| crystal | symmetry | system | functional | migration energy [eV] |
|---|---|---|---|---|
| Ge₂O₃ | Pnma | diffusion of interstitial O, path: the easiest | ML-HSE06 on a learned potential's paths | 0.65 |
| copper rhodium oxide Cu₃Rh₂O₄ | P2₁2₁2 | migration of the O vacancy, ion charge: 2, path: the easiest | ML-HSE06 on a learned potential's paths | 1.14 |